Neither calculated nor measured, every value below is a machine-learned model's estimate of what the named method would find. Some random noise has been added.

This section concerns a defect pair in monolayer MoS2 with substitutional N on the S site next to the Te_S substitutional defect, whose pair binding strength (energy by which the neutral pair lies below its separate neutral constituents) in ML-estimated HSE06 is 0.72 eV.
In this work, the binding energy (drop in energy from two distant neutral defects to one neutral pair) for the nearest-neighbour configuration of Mn on a host lattice site and interstitial Sc in silicon at the ML-estimated HSE06 level is 2.3 eV.
Note that the ML-estimated HSE06 association energy (energy released on pairing, with all species neutral) for the N_O substitutional defect and substitutional As on the O site in adjacent positions in the Sc2O3 lattice is 0.73 eV.
Property: work of separation; system: the Au(001)-on-rock salt-type MgO(001) interface carrying S impurities at 1.0e15 cm⁻² (remark: this method failed a lab check: a work of adhesion's change between two substrates); ML-estimated r2SCAN+rVV10 value: 0.8 J/m2.
The ML-estimated HSE06 result for the interstitial binding energy (relative to the existing neutral cluster and a distant neutral interstitial, positive if bound) of the defect in Si (Fd-3m) made by adding Zn at an interstitial site to the dopant-decorated vacancy Be3V is about 3.4 eV.
For the neutral-pair binding energy (positive when the pair is more stable than its separate neutral parts) for the V_O defect in wurtzite BeO after capturing an interstitial Zn atom, the ML-estimated HSE06 value is 3.76 eV.
The total binding energy (neutral cluster relative to all its separate neutral parts, positive if bound) for a cluster of two Te and two Ga substituted next to a vacancy in Si, according to ML-estimated HSE06, is 8.4 eV.
For a system consisting of the complex formed when interstitial H joins the dopant-decorated vacancy InV in germanium, the ML-estimated HSE06 incremental binding energy (separate cluster and interstitial minus the combined complex, all neutral) is 1.9 eV.
Based on ML-estimated HSE06, the trapping energy (energy released when the neutral cluster binds one more neutral interstitial) for the complex formed when one Mo atom in an interstitial position joins the vacancy-centred Se4V cluster in silicon is estimated at 0.21 eV.
Estimated pair dissociation energy (energy needed to split the neutral pair into isolated neutral defects) for a single Al interstitial paired with Al at an interstitial site at nearest-neighbour distance in silicon (ML-estimated HSE06): 0.75 eV.
The table lists the ML-estimated HSE06 interstitial trapping energy (energy before capture minus energy after, neutral charge states throughout) for an interstitial Cu atom added to the dopant-decorated vacancy CV in silicon as 4.0 eV.
With ML-estimated HSE06, the pair binding energy (neutral charge states, negative if unbound) for a complex of the Te-on-O substitution and H occupying one O site at nearest-neighbour separation in rutile GeO2 is 0.6 eV.
For a system consisting of the first-neighbour pair formed by Li occupying one Zn site and Si substituting for Te in zinc-blende ZnTe, the ML-estimated HSE06 pair dissociation energy (energy needed to split the neutral pair into isolated neutral defects) is 0.2 eV.
